Machine-learning estimates, not calculations

Formula  Method  Work of separation [J/m²]
Fm-3m Na2O(111) on F-43m BAs(110)  ML-r²SCAN+rVV10  0.38
Ir(110) [Fm-3m] on top of LuRh2(100) [Fd-3m]  ML-r²SCAN+rVV10  4.98